Crystal  Method  Remark  ΔEc (Al0.9Ti0.1O1.55 relative to 4H-SiC) [eV]
a-Al0.9Ti0.1O1.55 deposited on 4H-SiC  ML-r2SCAN with hybrid band edges  a learned potential made the glass; this method failed a lab check  0.72